These calculated values have been blurred a little, so none is exact

formula; system; functional; migration barrier (in all three dimensions) [eV]
BN; Ge_int [+2], zinc-blende; approximate HSE06; 4.68